Surrogate-model predictions

{"compound": "Pnnm PtGe2(110) on Fm-3m NaBr(100)", "method": "surrogate r²SCAN+rVV10", "remark": "this method failed a lab check: work of separation", "work of separation [J/m²]": 0.22}
{"compound": "TiO (001) on top of CaMg2Bi2 (0001)", "method": "surrogate r²SCAN+rVV10", "remark": "this method failed a lab check: work of separation", "work of separation [J/m²]": 1.2}
{"compound": "NdSe (100) on top of SrAs (10-10)", "method": "surrogate r²SCAN+rVV10", "remark": "this method failed a lab check: work of separation", "work of separation [J/m²]": 0.99}
{"compound": "W (110)–BaO-terminated BaSnO3 (001) interface", "method": "surrogate r²SCAN+rVV10", "remark": "this method failed a lab check: a work of adhesion's change between two substrates", "work of separation [J/m²]": 1.22}
{"compound": "Ia-3 Gd2O3(110) on P-4m2 Ga2AsP(112) [zincblende (110)]", "method": "surrogate r²SCAN+rVV10", "work of separation [J/m²]": 1.27}
{"compound": "Y2C (0001) on top of MgO2H2 (0001)", "method": "surrogate r²SCAN+rVV10", "remark": "this method failed a lab check: work of separation", "work of separation [J/m²]": 0.51}
{"compound": "Fd-3m PrMg2(100) on Pnma PdSi(101)", "method": "surrogate r²SCAN+rVV10", "work of separation [J/m²]": 2.74}
{"compound": "I4/mcm V5Si3(101) on Pnma YFeO3(110)", "method": "surrogate r²SCAN+rVV10", "remark": "this method failed a lab check: work of separation", "work of separation [J/m²]": 2.87}
{"compound": "ZrPtGe (001) on top of WB2 (0001)", "method": "surrogate r²SCAN+rVV10", "work of separation [J/m²]": 4.6}
{"compound": "Fe (110) on top of CdAs2 (110)", "method": "surrogate r²SCAN+rVV10", "remark": "this method failed a lab check: work of separation", "work of separation [J/m²]": 2.05}
{"compound": "TmAu (110) on top of FeSi (110)", "method": "surrogate r²SCAN+rVV10", "remark": "this method failed a lab check: work of separation", "work of separation [J/m²]": 2.99}
{"compound": "Hf (0001)–SrO (001) interface", "method": "surrogate r²SCAN+rVV10", "remark": "this method failed a lab check: a work of adhesion's change between two substrates", "work of separation [J/m²]": 1.28}